Estimated by a model fitted to DFT

Zr(0001)–CaTiO3(001) interface | surrogate r2SCAN+rVV10 (remark: this method failed a lab check: a work of adhesion's change between two substrates) | reversible work per unit area to separate the interface into two free surfaces: 2.39 J/m²
film of Na3OCl(100) [Pm-3m] on SnS2(0001) [P-3m1] | surrogate r2SCAN+rVV10 | work per unit area to separate the interface into two free surfaces: 0.48 J/m²
film of CaZrO3(001) [Pnma] on BiOI(001) [P4/nmm] | surrogate r2SCAN+rVV10 | work per unit area to separate the interface into two free surfaces: 0.37 J/m²
Fm-3m TiN(100) on P63/mmc MnSb(10-10) | surrogate r2SCAN+rVV10 | work per unit area to separate the interface into two free surfaces: 0.8 J/m²
film of Au(100) [Fm-3m] on ZnTe(110) [F-43m] | surrogate r2SCAN+rVV10 (remark: this method failed a lab check: work of separation) | work per unit area to separate the interface into two free surfaces: 1.08 J/m²
film of In4Se3(010) [Pnnm] on MgAl2O4(100) [Fd-3m] | surrogate r2SCAN+rVV10 | work per unit area to separate the interface into two free surfaces: 0.97 J/m²
film of CdP2(100) [Pna21] on CaTiO3(001) [Pnma] | surrogate r2SCAN+rVV10 | work per unit area to separate the interface into two free surfaces: 0.8 J/m²
film of V2AlC(0001) [P63/mmc] on SnO2(101) [P42/mnm] | surrogate r2SCAN+rVV10 (remark: this method failed a lab check: work of separation) | work per unit area to separate the interface into two free surfaces: 4.75 J/m²
film of Zr2Ni(110) [I4/mcm] on ZrTe(10-10) [P-6m2] | surrogate r2SCAN+rVV10 | work per unit area to separate the interface into two free surfaces: 2.13 J/m²
P63/mmc Ti2AlN(0001) on Pm-3m Ti3AlN(100) | surrogate r2SCAN+rVV10 | work per unit area to separate the interface into two free surfaces: 3.79 J/m²
P63cm YInO3(10-10) on Pnnm RuAs2(101) | surrogate r2SCAN+rVV10 | work per unit area to separate the interface into two free surfaces: 1.49 J/m²
I4/mmm Pt2Si(101) on C2/m Lu2Si2O7(010) | surrogate r2SCAN+rVV10 (remark: this method failed a lab check: work of separation) | work per unit area to separate the interface into two free surfaces: 1.01 J/m²
film of NbSe2(0001) [P63/mmc] on Hf2Ge(211) [I4/mcm] | surrogate r2SCAN+rVV10 | work per unit area to separate the interface into two free surfaces: 1.74 J/m²
Mo(110)–Nb-ended Nb2AlC(0001) interface | surrogate r2SCAN+rVV10 (remark: this method has passed no lab check, and failed one on pairs that react) | reversible work per unit area to separate the interface into two free surfaces: 5.39 J/m²
film of ScPd3(100) [Pm-3m] on Ir3Si4(100) [Pnma] | surrogate r2SCAN+rVV10 | work per unit area to separate the interface into two free surfaces: 3.98 J/m²
film of Cu(100) [Fm-3m] on Fe3Al(100) [Fm-3m] | surrogate r2SCAN+rVV10 | work per unit area to separate the interface into two free surfaces: 3.13 J/m²